Crystal & Space group & Method & E$_{form}$ [eV per atom] \\
\hline
monoclinic Ra$_2$Mg$_{31}$Zn$_3$HgO$_{37}$ & Cc, No. 9 & ML-r2SCANh & -2.7 \\
La₂MoO₈Ti & I4̄, #82 & ML-r²SCAN & -3.2 \\
orthorhombic Cd$_2$Nb$_2$O$_7$ & Cmc2$_1$, No. 36 & ML-r2SCAN+rVV10 & -2.4 \\
tetragonal AuSn$_3$Te$_4$ & I4/mmm, No. 139 & ML-r2SCAN+rVV10 & -0.2 \\
triclinic Hf$_3$In$_3$P$_7$ & P$\bar{1}$, No. 2 & ML-r2SCAN+rVV10 & -0.7 \\
rhombohedral ZnSi$_2$Te$_2$ & R$\bar{3}$m, No. 166 & ML-vdW-DF3-opt2 & 0.0 \\
tetragonal Hf$_3$Co$_2$Ag$_2$Sb$_4$ & P$\bar{4}$m2, No. 115 & ML-r²SCAN & -0.4 \\
rhombohedral SrZn$_2$Cu$_2$Sb$_2$P$_2$ & R3, No. 146 & ML-r2SCAN+rVV10 & -0.4 \\
rhombohedral RaSr$_4$Cl$_{10}$ & R$\bar{3}$m, No. 166 & ML-r2SCAN+rVV10 & -2.9 \\
monoclinic Zr$_8$C$_5$O$_4$ & P2$_1$/m, No. 11 & ML-GGA-PBEsol & -1.9 \\
triclinic Ac$_3$La$_3$LuScO$_{12}$ & P$\bar{1}$, No. 2 & ML-r2SCAN+U & -3.8 \\
trigonal SrMg$_2$Zr$_{12}$Sc$_3$N$_9$ & P312, No. 149 & ML-r²SCAN & -1.4 \\
monoclinic C$_{16}$H$_{15}$NO$_5$ & P2$_1$, No. 4 & ML-HSE06+D3 & -0.2 \\
monoclinic SrCuTe$_2$ & C2/m, No. 12 & ML-r²SCAN & -0.9 \\
Sr8La6MgIn9Ag & Cmmm & ML-r²SCAN & -0.5 \\
monoclinic Mo$_4$Fe$_4$AlSi$_3$ & Pm, No. 6 & ML-r²SCAN & -0.2 \\